Output of a DFT surrogate for known or invented materials:

Formula & Space group & Theory & Minimum Drude plasma frequency over polarization directions [eV] \\
\hline
TaNbSnC & P63mc & ML-r²SCAN & 4.1 \\
Nb4SnGa2S & P-6m2 & ML-r²SCAN & 2.4 \\
Ag₁₀PPt₂Si₄Sr & Cm & ML-r²SCAN & 2.6 \\
Au₄BiSb & Amm2 & ML-r²SCAN & 4.7 \\
BaCaIrO₄ & I4mm & ML-r²SCAN & 0.1 \\
Ba2Zn4Hf3 & Cmce & ML-r²SCAN & 1.5 \\
Ga₂Ge₂Sr & Pnma & ML-r²SCAN & 1.2 \\
Ca2PdGa3 & Cm & ML-r²SCAN & 3.0 \\
HfRuS₂ & R3m & ML-r²SCAN & 1.8 \\
CuLu₃Ru₂ & P4/mmm & ML-r²SCAN & 4.4 \\
Ir₃Ti₂Zn & P4/mmm & ML-r²SCAN & 3.8 \\
Sr5Sn2Ga2 & Cmce & ML-r²SCAN & 1.2 \\